# ML estimates for real and hypothetical materials (not first-principles results)

LiAlMo<sub>2</sub>O<sub>8</sub> (space group C2/c, No. 15) by ML-r²SCAN shifted to the HSE06 gap => photon energy at which the direct absorption coefficient reaches 1 μm⁻¹ 5.16 eV
Rb<sub>2</sub>GeAs<sub>2</sub> (space group Ibam, No. 72) by ML-r²SCAN+rVV10 shifted to the HSE06 gap => photon energy at which the direct absorption coefficient reaches 1 μm⁻¹ 1.91 eV
Sb4Te3S3 (space group Pmc21) by ML-r²SCAN+rVV10 shifted to the HSE06 gap => photon energy at which the direct absorption coefficient reaches 1 μm⁻¹ 1.15 eV
Ag2TlBiBr6 (space group R-3) by ML-r²SCAN+rVV10 shifted to the HSE06 gap => photon energy at which the direct absorption coefficient reaches 1 μm⁻¹ 3.35 eV
K2C4O9 (space group P63/m) by ML-r²SCAN shifted to the HSE06 gap => photon energy at which the direct absorption coefficient reaches 1 μm⁻¹ 7.60 eV
Ti4GaTe3Rh4S (space group Cm) by ML-r²SCAN shifted to the HSE06 gap => photon energy at which the direct absorption coefficient reaches 1 μm⁻¹ 1.16 eV
ordered KMo<sub>0.5</sub>W<sub>0.5</sub>N<sub>2</sub> (space group P1, No. 1) by ML-r²SCAN shifted to the HSE06 gap => photon energy at which the direct absorption coefficient reaches 1 μm⁻¹ 1.30 eV
CuAl<sub>2</sub>O<sub>4</sub> (space group P4<sub>1</sub>22, No. 91) by ML-r²SCAN+U shifted to the HSE06 gap => photon energy at which the direct absorption coefficient reaches 1 μm⁻¹ 3.78 eV
LiRaYS3 (space group Cmcm) by ML-r²SCAN shifted to the HSE06 gap => photon energy at which the direct absorption coefficient reaches 1 μm⁻¹ 3.51 eV
RaCr(AsO4)2 (space group C2/m) by ML-r²SCAN+U shifted to the HSE06 gap => photon energy at which the direct absorption coefficient reaches 1 μm⁻¹ 2.44 eV
RbLa<sub>2</sub>Np<sub>3</sub>Pb<sub>6</sub>Br<sub>24</sub> (space group P2/m, No. 10) by ML-r²SCAN+rVV10 shifted to the HSE06 gap => photon energy at which the direct absorption coefficient reaches 1 μm⁻¹ 3.51 eV
Si14H17N3O2 (space group P-1) by ML-r²SCAN+rVV10 shifted to the HSE06 gap => photon energy at which the direct absorption coefficient reaches 1 μm⁻¹ 3.41 eV
Sb<sub>12</sub>H<sub>30</sub>I<sub>4</sub>N<sub>2</sub> (space group C2/m, No. 12) by ML-r²SCAN+rVV10 shifted to the HSE06 gap => photon energy at which the direct absorption coefficient reaches 1 μm⁻¹ 2.70 eV
TlLa(SeO<sub>4</sub>)<sub>2</sub> (space group P-3m1, No. 164) by ML-r²SCAN shifted to the HSE06 gap => photon energy at which the direct absorption coefficient reaches 1 μm⁻¹ 6.03 eV
Rb<sub>2</sub>PbCl<sub>2</sub>F<sub>4</sub> (space group I4/mmm, No. 139) by ML-r²SCAN+rVV10 shifted to the HSE06 gap => photon energy at which the direct absorption coefficient reaches 1 μm⁻¹ 4.61 eV
NaAg<sub>2</sub>YBr<sub>6</sub> (space group P31m, No. 157) by ML-r²SCAN shifted to the HSE06 gap => photon energy at which the direct absorption coefficient reaches 1 μm⁻¹ 4.27 eV
ordered CsKBeBr<sub>3.5</sub>Cl<sub>0.5</sub> (space group P2<sub>1</sub>/m, No. 11) by ML-r²SCAN+rVV10 shifted to the HSE06 gap => photon energy at which the direct absorption coefficient reaches 1 μm⁻¹ 6.14 eV
Ni<sub>5</sub>(SeO<sub>4</sub>)<sub>4</sub> (space group P-1, No. 2) by ML-r²SCAN+U shifted to the HSE06 gap => photon energy at which the direct absorption coefficient reaches 1 μm⁻¹ 4.55 eV
PrHo<sub>3</sub>S<sub>6</sub> (space group P2<sub>1</sub>/m, No. 11) by ML-r²SCAN+rVV10 shifted to the HSE06 gap => photon energy at which the direct absorption coefficient reaches 1 μm⁻¹ 2.57 eV
CaLaAlS4 (space group P21/m) by ML-r²SCAN shifted to the HSE06 gap + SOC => photon energy at which the direct absorption coefficient reaches 1 μm⁻¹ 3.32 eV
B<sub>4</sub>O<sub>3</sub>N<sub>2</sub> (space group C2/m, No. 12) by ML-r²SCAN shifted to the HSE06 gap => photon energy at which the direct absorption coefficient reaches 1 μm⁻¹ 6.74 eV
K<sub>2</sub>GeTe<sub>2</sub>Se (space group Cmc2<sub>1</sub>, No. 36) by ML-r²SCAN+rVV10 shifted to the HSE06 gap => photon energy at which the direct absorption coefficient reaches 1 μm⁻¹ 1.88 eV
Ge<sub>7</sub>H<sub>3</sub>Cl<sub>2</sub>O (space group C2/m, No. 12) by ML-r²SCAN+rVV10 shifted to the HSE06 gap => photon energy at which the direct absorption coefficient reaches 1 μm⁻¹ 1.42 eV
C<sub>10</sub>H<sub>14</sub>F<sub>2</sub>MnHf<sub>2</sub>O<sub>2</sub> (space group P-1, No. 2) by ML-r²SCAN+rVV10 shifted to the HSE06 gap => photon energy at which the direct absorption coefficient reaches 1 μm⁻¹ 4.20 eV